Estimates for ideal, clean interfaces

With estimated r2SCAN+rVV10, we obtain for Ta2GaC(0001)/ErAuSn(110) (remark: this method failed a lab check: work of separation) a work of separation (WoS) of 3.34 J m⁻². With estimated r2SCAN+rVV10, we obtain for Ta2Se(001)/NbC(100) a work of separation (WoS) of 0.78 J m⁻². Calculations on TiB2(0001)/WSi2(110) with estimated r2SCAN+rVV10 yield a work of separation (WoS) of 5.31 J m⁻². Calculations on Co2MnSi(110)/PdSe2(001) with estimated r2SCAN+rVV10 (remark: this method failed a lab check: work of separation) yield a work of separation (WoS) of 1.7 J m⁻². With estimated r2SCAN+rVV10, we obtain for Nb3Sn(111)/ZrSe2(0001) (remark: this method failed a lab check: work of separation) a work of separation (WoS) of 1.73 J m⁻². Calculations on AuZn(110)/hexagonal Co(10-11) with estimated r2SCAN+rVV10 yield a work of separation (WoS) of 3.27 J m⁻². With estimated r2SCAN+rVV10, we obtain for Mg3NF3(100)/Ba3In2O6(001) a work of separation (WoS) of 2.07 J m⁻². With estimated r2SCAN+rVV10, we obtain for FeNi3(110)/InF3(01-12) (remark: this method failed a lab check: work of separation) a work of separation (WoS) of 1.35 J m⁻². Calculations on TaN(10-11) (P-6m2)/CuBSe2(101) with estimated r2SCAN+rVV10 (remark: this method failed a lab check: work of separation) yield a work of separation (WoS) of 2.35 J m⁻². With estimated r2SCAN+rVV10, we obtain for Re(10-11)/PtSb(10-10) a work of separation (WoS) of 2.88 J m⁻². Calculations on TiN(100)/Ti3Al(10-10) with estimated r2SCAN+rVV10 yield a work of separation (WoS) of 3.17 J m⁻². Calculations on Fm-3m Cu(100) on Cmcm HfGe2(001) with estimated r2SCAN+rVV10 yield a work of separation (WoS) of 2.73 J m⁻². With estimated r2SCAN+rVV10, we obtain for HfC(100)/Nb2Se(100) a work of separation (WoS) of 2.15 J m⁻². With estimated r2SCAN+rVV10, we obtain for VP(10-10)/Ca3PN(110) (remark: this method failed a lab check: work of separation) a work of separation (WoS) of 0.93 J m⁻². With estimated r2SCAN+rVV10, we obtain for MgPd(110)/Li3Sb(110) (remark: this method failed a lab check: work of separation) a work of separation (WoS) of 1.57 J m⁻². Calculations on Nb3Ge(111)/YVO4(100) with estimated r2SCAN+rVV10 (remark: this method failed a lab check: work of separation) yield a work of separation (WoS) of 1.82 J m⁻². Calculations on P-31m Li2ZrF6(10-10) on P42/mnm FeGa3(111) with estimated r2SCAN+rVV10 yield a work of separation (WoS) of 0.32 J m⁻². Calculations on Fm-3m K2SnCl6(110) on P41212 SiO2(100) with estimated r2SCAN+rVV10 yield a work of separation (WoS) of 1.19 J m⁻². With estimated r2SCAN+rVV10, we obtain for R-3 MgPSe3(0001) on R-3m NaRhO2(0001) a work of separation (WoS) of 0.61 J m⁻². Calculations on HfTe2(0001)/Sr4As2O(001) with estimated r2SCAN+rVV10 (remark: this method failed a lab check: work of separation) yield a work of separation (WoS) of 0.58 J m⁻². Calculations on WN(10-10)/Rb2PtS2(011) with estimated r2SCAN+rVV10 (remark: this method failed a lab check: work of separation) yield a work of separation (WoS) of 0.56 J m⁻². Calculations on PtSn(10-10)/TiNb3O6(10-11) with estimated r2SCAN+rVV10 (remark: this method failed a lab check: work of separation) yield a work of separation (WoS) of 0.81 J m⁻². Calculations on Au(100)/Ti8C5(01-12) with estimated r2SCAN+rVV10 yield a work of separation (WoS) of 2.82 J m⁻². Calculations on NbTe4(100)/SrSn(001) with estimated r2SCAN+rVV10 yield a work of separation (WoS) of 1.07 J m⁻².